| Crystal | Space group | Theory | Static dielectric constant |
|---|---|---|---|
| Na4Cu2HfSnO8 | P-1 | ML-r²SCAN+U, with HSE06's ε∞ | 12.3 |
| BeGa₂S₄ | #82 | ML-r²SCAN and r²SCAN+rVV10 | 8.4 |
| BiTeCl | #186 | ML-r²SCAN and r²SCAN+rVV10 | 23.4 |
| Na₂Mg₂US₆ | #12 | ML-r²SCAN and r²SCAN+rVV10 | 12.0 |
| CuFeGaRhO5 | Cmc21 | ML-PBEsol+U | 16.9 |
| Mg3(BO3)(PO4) | Cm | ML-DFT-r2SCAN | 7.0 |
| CaF2 | P6/mmm | ML-r²SCAN and HSE06 | 9.3 |
| Mg2LaTaO6 | R-3 | ML-DFT-r2SCAN | 27.8 |
| FeOCl | P4/nmm | ML-PBEsol+U | 13.1 |
| Sc₂SnO₅ | #38 | ML-DFT-r2SCAN | 12.4 |
| Zn₄Te₃Se | #25 | ML-r²SCAN+rVV10 | 10.3 |
| C₁₄H₁₈ | #14 | ML-DFT-r2SCAN | 3.64 |